Learned estimates of DFT results for real and hypothetical materials

Crystal & Symmetry & System & Functional & Result \\
\hline
Gd4GaBiS9 & Aea2 & - & ML-r2SCAN & predicted bandgap energy 2.43 eV \\
Sr6FeBi2 & P-62m & neutral V_Sr defect, Sr-rich & ML-r2SCAN & formation enthalpy 0.91 eV \\